# Machine-learning estimates for materials that may not exist (not calculations)

With ML-r2SCAN+rVV10 with HSE06 band edges, we obtain for a missing Ca atom (V$_{Ca}$) in Ca$_6$Al$_2$InAg$_3$Te$_{12}$ (#121) (under the most favorable growth conditions for the defect) (remark: further charges may be stable) a midgap formation energy of 0.39 eV.

With ML-r2SCAN+rVV10 with HSE06 band edges, we obtain for Ba vacancy in Ba12Sb3Te2As3O7 (Cm) (in the growth that favours it most) (remark: further charges may be stable) a midgap formation energy of 1.39 eV.

Calculations on Al vacancy in MgGaAlO4 (P4122) with an ML model of the study of a defect (r2SCAN, against HSE06's band edges, with one trapped carrier's self-interaction removed) (remark: further charges may be stable) yield an E$_f$(defect) at E$_F$ = (E$_V$ + E$_C$)/2 for the most favorable chemical potentials of 4.58 eV.

Calculations on H at an interstitial site (H$_{i}$) in MgIn$_4$As$_3$P$_3$C (#2) with an ML model of the study of a defect (r2SCAN, against HSE06's band edges) (remark: further charges may be stable) yield an E$_f$(defect) at E$_F$ = (E$_V$ + E$_C$)/2 for the most favorable chemical potentials of 1.07 eV.

Calculations on Ag at an interstitial site (Ag$_{i}$) in rankinite (Ca$_3$Si$_2$O$_7$) with an ML model of the study of a defect (r2SCAN, against HSE06's band edges) (remark: further charges may be stable) yield an E$_f$(defect) at E$_F$ = (E$_V$ + E$_C$)/2 for the most favorable chemical potentials of 2.27 eV.

With an ML model of the study of a defect (r2SCAN+rVV10, against HSE06's band edges), we obtain for H at an interstitial site (H$_{i}$) in Li$_2$In$_2$Se$_3$S (#5) (remark: further charges may be stable) an E$_f$(defect) at E$_F$ = (E$_V$ + E$_C$)/2 for the most favorable chemical potentials of 1.31 eV.

Calculations on a substitutional Se impurity at the S site (Se$_{S}$) in IrSiS (#14) (under the most favorable growth conditions for the defect) with ML-r2SCAN with HSE06 band edges (remark: further charges may be stable) yield a midgap formation energy of 0.25 eV.

Calculations on a substitutional Zr impurity at the Al site (Zr$_{Al}$) in AuAlTe$_2$ (#72) (under the most favorable growth conditions for the defect) with ML-r2SCAN+rVV10 with HSE06 band edges (remark: further charges may be stable) yield a midgap formation energy of 1.62 eV.

With ML-r2SCAN with HSE06 band edges, we obtain for a missing Cu atom (V$_{Cu}$) in Cu$_2$BeSiSe$_4$ (#121) (under the most favorable growth conditions for the defect) (remark: further charges may be stable) a midgap formation energy of -0.24 eV.

Calculations on a substitutional F impurity at the Se site (F$_{Se}$) in Be$_3$Se$_2$S (#36) with an ML model of the study of a defect (r2SCAN+rVV10, against HSE06's band edges, with one trapped carrier's self-interaction removed) (remark: further charges may be stable) yield an E$_f$(defect) at E$_F$ = (E$_V$ + E$_C$)/2 for the most favorable chemical potentials of 1.92 eV.

With ML-r2SCAN with HSE06 band edges, we obtain for a missing O atom (V$_{O}$) in Sr$_3$Al$_3$NbSi$_2$O$_{14}$ (#25) (under the most favorable growth conditions for the defect) (remark: further charges may be stable) a midgap formation energy of -0.12 eV.

With ML-r2SCAN with HSE06 band edges, we obtain for a substitutional La impurity at the Ba site (La$_{Ba}$) in Ba$_3$Y$_2$O$_6$ (#139) (under the most favorable growth conditions for the defect) (remark: further charges may be stable) a midgap formation energy of -1.56 eV.

Calculations on a substitutional F impurity at the S site (F$_{S}$) in Nb$_2$PS$_{10}$ (#18) (under the most favorable growth conditions for the defect) with ML-r2SCAN+rVV10 with HSE06 band edges (remark: further charges may be stable) yield a midgap formation energy of 1.26 eV.

With ML-r2SCAN with HSE06 band edges, we obtain for a substitutional N impurity at the Ge site (N$_{Ge}$) in Ba$_6$Cd$_3$Ge$_3$Sb$_7$P$_{11}$ (#9) (under the most favorable growth conditions for the defect) (remark: further charges may be stable) a midgap formation energy of 2.56 eV.

With ML-r2SCAN+rVV10 with HSE06 band edges, we obtain for H at an interstitial site (H$_{i}$) in K$_5$AuP$_2$ (#194) (under the most favorable growth conditions for the defect) (remark: further charges may be stable) a midgap formation energy of 0.74 eV.

With an ML model of the study of a defect (r2SCAN, against HSE06's band edges), we obtain for a Cu antisite on the Ge site (Cu$_{Ge}$) in Cu$_2$GeIn$_2$S$_5$ (#20) (remark: further charges may be stable) an E$_f$(defect) at E$_F$ = (E$_V$ + E$_C$)/2 for the most favorable chemical potentials of 0.84 eV.

With ML-r2SCAN with HSE06 band edges, we obtain for a substitutional F impurity at the O site (F$_{O}$) in β-SrAl$_2$O$_4$ (#173) (under the most favorable growth conditions for the defect) (remark: further charges may be stable) a midgap formation energy of -0.21 eV.

With an ML model of the study of a defect (r2SCAN, against HSE06's band edges, with one trapped carrier's self-interaction removed), we obtain for a substitutional Na impurity at the Cd site (Na$_{Cd}$) in CdMg$_2$S$_3$ (#43) (remark: further charges may be stable) an E$_f$(defect) at E$_F$ = (E$_V$ + E$_C$)/2 for the most favorable chemical potentials of 0.53 eV.

With ML-r2SCAN with HSE06 band edges, we obtain for a missing Ag atom (V$_{Ag}$) in Ag$_2$BGaTe$_4$ (#82) (under the most favorable growth conditions for the defect) (remark: further charges may be stable) a midgap formation energy of -0.34 eV.

Calculations on a substitutional Zn impurity at the Sr site (Zn$_{Sr}$) in ordered Sr$_{0.5}$Ca$_{1.5}$Ge (#26) (under the most favorable growth conditions for the defect) with ML-r2SCAN with HSE06 band edges (remark: further charges may be stable) yield a midgap formation energy of 1.31 eV.

With ML-r2SCAN with HSE06 band edges, we obtain for a substitutional Mg impurity at the Al site (Mg$_{Al}$) in LuAlGa$_6$O$_6$ (#119) (under the most favorable growth conditions for the defect) (remark: further charges may be stable) a midgap formation energy of 0.57 eV.

Calculations on a substitutional N impurity at the O site (N$_{O}$) in Ba$_3$ZnNb$_2$O$_9$ (#164) (under the most favorable growth conditions for the defect) with ML-r2SCAN with HSE06 band edges (remark: further charges may be stable) yield a midgap formation energy of 1.88 eV.

With ML-r2SCAN+rVV10 with HSE06 band edges, we obtain for a substitutional N impurity at the Se site (N$_{Se}$) in TlYGeSe$_3$ (#11) (under the most favorable growth conditions for the defect) (remark: further charges may be stable) a midgap formation energy of 1.47 eV.

With an ML model of the study of a defect (r2SCAN, against HSE06's band edges, with one trapped carrier's self-interaction removed), we obtain for a substitutional Ta impurity at the Sn site (Ta$_{Sn}$) in MgSnO$_3$ (#148) (remark: further charges may be stable) an E$_f$(defect) at E$_F$ = (E$_V$ + E$_C$)/2 for the most favorable chemical potentials of -0.88 eV.

With ML-r2SCAN with HSE06 band edges, we obtain for O vacancy in BaZrSi3O9 (P-6c2) (in the growth that favours it most) (remark: further charges may be stable) a midgap formation energy of 1.18 eV.

Calculations on a missing Hf atom (V$_{Hf}$) in ordered Hf$_{0.875}$Zr$_{0.125}$O$_2$ (#225) (under the most favorable growth conditions for the defect) with ML-r2SCAN with HSE06 band edges (remark: further charges may be stable) yield a midgap formation energy of 1.82 eV.

Calculations on a substitutional Mg impurity at the Al site (Mg$_{Al}$) in ordered AlAs$_{0.5}$P$_{0.5}$ (#115) (under the most favorable growth conditions for the defect) with ML-r2SCAN with HSE06 band edges (remark: further charges may be stable) yield a midgap formation energy of 0.79 eV.

Calculations on Sn on Ra's site in Ra8Zr3SnO16 (I4/mmm) (in the growth that favours it most) with ML-r2SCAN with HSE06 band edges (remark: further charges may be stable) yield a midgap formation energy of 1.68 eV.

With ML-r2SCAN+rVV10 with HSE06 band edges, we obtain for a substitutional Ho impurity at the Al site (Ho$_{Al}$) in ordered In$_{0.5}$Al$_{0.5}$Sb (#115) (under the most favorable growth conditions for the defect) (remark: further charges may be stable) a midgap formation energy of 1.70 eV.

Calculations on Zn at an interstitial site (Zn$_{i}$) in GeSe$_2$ (#43) with an ML model of the study of a defect (r2SCAN, against HSE06's band edges, with one trapped carrier's self-interaction removed) (remark: further charges may be stable) yield an E$_f$(defect) at E$_F$ = (E$_V$ + E$_C$)/2 for the most favorable chemical potentials of 1.37 eV.

Calculations on Zr vacancy in ZrSnSi2O7 (C2) (in the growth that favours it most) with ML-r2SCAN with HSE06 band edges (remark: further charges may be stable) yield a midgap formation energy of 0.67 eV.

With ML-r2SCAN with HSE06 band edges, we obtain for H at an interstitial site (H$_{i}$) in InNbMoO$_7$ (#147) (under the most favorable growth conditions for the defect) (remark: further charges may be stable) a midgap formation energy of -0.48 eV.